# Estimates from a network trained on simulations for possibly hypothetical materials (not first-principles results)

ML-RPBE predicts that the (011) face of Ta2V3Ge (Cmcm) has a DFT-RPBE adsorption energy E_ads of Cl of -2.37 eV.
ML-r²SCAN gives the (0001) surface of CaLaMg2In2 (P-3m1) a N adsorption energy (r2SCAN) of -1.10 eV.
ML-RPBE gives the (100) surface of InV3 (I4/mmm) a DFT-RPBE adsorption energy E_ads of O of -2.39 eV.
ML-RPBE predicts that the (101) face of BaMgZn2O4 (P2_1/m) has a DFT-RPBE adsorption energy E_ads of Cl of -0.01 eV.